Approximate values from a learned model for possibly hypothetical materials

[ML-r2SCAN+SOC] Cs₃Rb₃SbPF₁₆ in I4/mmm, #139: valence spin splitting coefficient α = 0.0000 eV Å
[ML-r2SCAN+SOC] CH6N2OS in P21/c: valence spin splitting coefficient α = 0.0000 eV Å
[ML-r2SCAN+SOC] LaTeI in Pmmn: valence spin splitting coefficient α = 0.0000 eV Å
[ML-r2SCAN+SOC] AcBOS₂ in P4/nmm, #129: valence spin splitting coefficient α = 0.0000 eV Å
[ML-r2SCAN+SOC] Ca₂SrSe₃ in I4/m, #87: valence spin splitting coefficient α = 0.0000 eV Å
[ML-r2SCAN+SOC] C₁₂H₂₈O₄Sb₂Se₄ in P1̄, #2: valence spin splitting coefficient α = 0.0000 eV Å
[ML-r2SCAN+SOC] LiLaO2 in P21/c: valence spin splitting coefficient α = 0.0000 eV Å
[ML-r2SCAN+SOC] Na(H3PO4)(H2PO4) in Cm: valence spin splitting coefficient α = 0.0600 eV Å
[ML-r2SCAN+SOC] Cs₃Cu₃As₂ in R3̄m, #166: valence spin splitting coefficient α = 0.0000 eV Å
[ML-r2SCAN+SOC] C15H10ClNO4S in P-1: valence spin splitting coefficient α = 0.0000 eV Å
[ML-r2SCAN+SOC] Sn₂LaCuSe₄ in Cmcm, #63: valence spin splitting coefficient α = 0.0000 eV Å
[ML-r2SCAN+SOC] C₅H₇N₃O₂S in P2₁/c, #14: valence spin splitting coefficient α = 0.0000 eV Å
[ML-r2SCAN+SOC] RbK₂Ag₃As₂ in R3̄m, #166: valence spin splitting coefficient α = 0.0000 eV Å
[ML-r2SCAN+SOC] RbTlCr₂S₈ in P3̄1m, #162: valence spin splitting coefficient α = 0.0000 eV Å
[ML-r2SCAN+SOC] Ba₂AgSb in Fm3̄m, #225: valence spin splitting coefficient α = 0.0000 eV Å
[ML-r2SCAN+SOC] Rb2Zn(RuO3)2 in R-3m: valence spin splitting coefficient α = 0.0000 eV Å
[ML-r2SCAN+SOC] Na₂CsInH₆ in Fm3̄m, #225: valence spin splitting coefficient α = 0.0000 eV Å
[ML-r2SCAN+SOC] Na₃Sr₃GaP₄ in P6₃mc, #186: valence spin splitting coefficient α = 0.0712 eV Å
[ML-r2SCAN+SOC] CeGd7IBr16Cl7 in P-1: valence spin splitting coefficient α = 0.0000 eV Å
[ML-r2SCAN+SOC] KIn(HPO₄)₂ in P2₁/c, #14: valence spin splitting coefficient α = 0.0000 eV Å
[ML-r2SCAN+SOC] Cs₃PaF₈ in I4/mmm, #139: valence spin splitting coefficient α = 0.0000 eV Å
[ML-r2SCAN+SOC] Tl₂BaSnSe₄ in P4̄2₁c, #114: valence spin splitting coefficient α = 0.0998 eV Å
[ML-r2SCAN+SOC] NH4Pb(HAsO4)Cl in Pnma: valence spin splitting coefficient α = 0.0000 eV Å
[ML-r2SCAN+SOC] ThTa₄O₁₂ in I4₁/acd, #142: valence spin splitting coefficient α = 0.0000 eV Å